Estimated by a model fitted to DFT

ML-estimated r²SCAN+rVV10 gives Pm-3m Pd3Sn(111) on Pm-3m TmIn3(111) a work per unit area to separate the interface into two free surfaces of 2.43 J/m2.

ML-estimated r²SCAN+rVV10 predicts that cubic LaBi(100) on a rhombohedral Ba2NF(01-12) substrate (remark: this method failed a lab check: work of separation) has a work per unit area to separate the interface into two free surfaces of 0.4 J/m2.

ML-estimated r²SCAN+rVV10 predicts that P6/mmm ScB2(0001) on Pm-3m ZrRh3(111) has a work per unit area to separate the interface into two free surfaces of 5.58 J/m2.

ML-estimated r²SCAN+rVV10 predicts that Sc(0001)/Ti2N(101) (remark: this method has passed no lab check, and failed one on pairs that react) has a reversible work per unit area to separate the interface into two free surfaces of 3.04 J/m2.